Machine-learning estimates, not calculations

estimated HSE06 gives a complex of a Sb atom occupying a Ga site and a H interstitial in CuAu-I ordered InGaAs2 in P-4m2 (an ordered alloy) a binding energy (Fermi level at the valence band's top) of -0.7 eV.

estimated HSE06 predicts that a single Ta atom replacing Al as a nearest neighbour of a single Te atom replacing O in θ-Al2O3 has a binding energy (positive if they attract) (Ta_Al(-1) + Te_O(0) → Ta_Al–Te_O(-1)) of 1.03 eV.